Estimated by a model fitted to DFT

Calculations on a H interstitial beside Na replacing a Zr atom in monoclinic ZrO2 in P21/c with surrogate HSE06 yield a binding energy of the -2 complex of 1.19 eV.

Calculations on P at a site normally held by Hf next to interstitial H in polar orthorhombic HfO2 with surrogate HSE06 yield a binding energy (positive if they attract) (P_Hf(-3) + H_i(-1) → P_Hf–H_i(-4)) of 0.73 eV.